{"formula": "In0.25Ga0.75As0.125P0.875/Al0.625Ga0.375As0.8125P0.1875 interface, (001) orientation, at the in-plane lattice constant of AlAs0.375P0.625", "xc": "ML-HSE06 with spin–orbit coupling", "remark": "this method failed a lab check", "Ec(Al0.625Ga0.375As0.8125P0.1875) - Ec(In0.25Ga0.75As0.125P0.875) [eV]": -0.19}
{"formula": "Al1 Nb1 O4", "sg": "I-4", "xc": "ML-DFT-r2SCAN", "remark": "without LO-TO splitting", "highest-frequency Γ mode without LO–TO splitting [cm⁻¹]": 995}
{"formula": "Ca3VN3 (100) on a BeS (110) substrate", "xc": "ML-r2SCAN+rVV10", "remark": "this method failed a lab check", "work of separation [J m-2]": 0.70}
{"formula": "PbTi0.25Sn0.75O3/KNb0.75Ta0.25O3 interface, (001) orientation, at the in-plane lattice constant of K0.5Ag0.5NbO3", "xc": "an ML model of a dielectric-dependent hybrid with spin–orbit coupling", "remark": "this method failed a lab check", "Ec(KTa0.25Nb0.75O3) - Ec(PbSn0.75Ti0.25O3) [eV]": -0.99}